Estimated by a model fitted to DFT

Crystal & Space group & System & Method & Remark & Result \\
\hline
monoclinic HfO2 & - & Sn at a site normally held by Hf paired with one K atom in place of a host Hf atom at nearest-neighbour distance & estimated HSE06 & - & stabilization energy of the pair in K_Hf(-1) + Sn_Hf(0) → K_Hf–Sn_Hf(-1) 0.61 eV \\
3C-SiC & - & O_Si-V_Si pair, q = 0 & ML-HSE06 & - & migration barrier 5.58 eV \\
hexagonal La2O3 & P-3m1 & nearest-neighbor pair of interstitial Cu and a Mo_La substitution & ML-predicted HSE06 & shallow levels aren't counted & 0/-2 charge-state transition energy above the VBM 4.41 eV \\
monoclinic Ga2O3 & - & In at a Ga site beside a Cu atom occupying a Ga site & ML-predicted HSE06 & - & fixed-charge binding energy for Cu_Ga(+1) + In_Ga(0) + h⁺ → Cu_Ga–In_Ga(+2) -0.04 eV \\